Neural-network predictions for possibly hypothetical materials (not calculations).

compound, space group, case, theory, remark, (+/0) donor level above the valence band [eV]
monoclinic SnAlSr₂P, P2₁/m, La dopant on a Sr site, ML-HSE06, further charges may be stable, 0.52
orthorhombic KNdC₂O₆, Pmn2₁, Au dopant on an O site, ML-r2SCAN with HSE06 band edges, further charges may be stable; 4f levels left out, 2.74
MgCdSi2P4, I-4, Ga on Cd's site, ML-r2SCAN with HSE06 band edges, further charges may be stable, 2.09
LiVF6, R-3, interstitial F, ML-DD-RSH-CAM, further charges may be stable, 3.66
cubic Rh₂ZnSe₄, Fd-3m, H interstitial, ML-DD-RSH-CAM, further charges may be stable, 0.85
GaAlTe2, I4/mcm, Sb on Te's site, ML-DD-RSH-CAM, further charges may be stable, 0.01
tetragonal MnTa₂O₄, I4₁/a, Cl dopant on an O site, ML-r2SCAN with HSE06 band edges, further charges may be stable, 0.93
orthorhombic In₄GaSb₅, Imm2, antisite Sb on the Ga sublattice, ML-HSE06, further charges may be stable, 0.42